Surrogate-model predictions

[ML-r²SCAN+rVV10] TiGa3(112)/LaNi2(110): work of separation = 2.76 J/m²
[ML-r²SCAN+rVV10] P63/m Ti3Se4(11-20) on Fm-3m Cu(110): work of separation = 1.23 J/m²
[ML-r²SCAN+rVV10] P3221 SiO2(10-10) on I41/amd LuPO4(100): work of separation = 1.64 J/m²
[ML-r²SCAN+rVV10] Gd2Sn2O7(110)/Y3TaO7(100): work of separation = 1.35 J/m²